Calculated results with some random noise added

HfO2 (Pca21), carbon replacing an oxygen atom paired with substitutional silicon on the hafnium sublattice by approximate HSE06 => position of the +4/+2 level above the VBM 3.01 eV
bixbyite In2O3, nearest-neighbor pair of W in place of one In atom and Sn replacing an In atom by approximate HSE06 => fixed-charge binding energy for Sn_In(+1) + W_In(+3) + e⁻ → Sn_In–W_In(+3) -0.95 eV
β-Si3N4, Si_N-O_i pair by approximate HSE06 (remark: Si_N–O_i(+3) can rearrange into a lower defect; the host may rearrange around Si_N–O_i(+3); Si_N–O_i can rearrange into a lower defect) => defect-pair binding energy for Si_N(+2) + O_i(+1) → Si_N–O_i(+3) 5.24 eV
4H-SiC, first-neighbour pair formed by Sc occupying one Si site and one F atom in place of a host C atom by approximate HSE06 => binding energy when E_F lies at mid-gap 1.82 eV
HfZrO4 (Pc), W on Hf's site next to Y on Hf's site, an ordered alloy by approximate HSE06 => binding energy of the neutral pair 2.86 eV
SnO2 (P42/mnm), mobile interstitial Cu [+2], rutile, unpaired electrons: 1 by approximate r2SCAN => diffusion barrier (along [0 0 1]) 0.28 eV
wurtzite GaN, Si substituting for Ga adjacent to the Ga vacancy by approximate HSE06 => E_C − ε(+1/0) 1.9 eV
bulk hexagonal BN, B in place of one N atom by approximate HSE06 (remark: B_N(+1) may not be converged) => +1/0 level, VBM-referenced 1.16 eV
beta-Ga2O3 (C2/m), first-neighbour pair formed by N at a site normally held by O and the Fe_Ga substitutional defect by approximate HSE06 (remark: the host may rearrange around Fe_Ga–N_O(+5); Fe_Ga–N_O(+5) may not be converged; the host may rearrange around Fe_Ga–N_O(+4); Fe_Ga–N_O(+4) may not be converged) => E(+5/+4) − E_VBM 0.56 eV
alpha-Al2O3 (R-3c), Mg in place of one Al atom beside Ca substituting for Al by approximate HSE06 (remark: the host may rearrange around Ca_Al–Mg_Al(+1)) => binding energy for Ca_Al(+1) + Mg_Al(0) → Ca_Al–Mg_Al(+1) 0.8 eV
Y3Al5O12, mobile interstitial Ga with charge +3, garnet by approximate r2SCAN => energy barrier for diffusion (excluding formation) (in all three dimensions) 0.73 eV
crystalline InGaZnO4, with Ga and Zn ordered in rows, Li on Zn's site next to a vacancy of In by approximate HSE06 (remark: Li_Zn–v_In(0) can rearrange into a lower defect; the host may rearrange around Li_Zn–v_In(0); the host may rearrange around Li_Zn–v_In(-1); Li_Zn–v_In can rearrange into a lower defect) => transition level above valence band (0/-1) 0.89 eV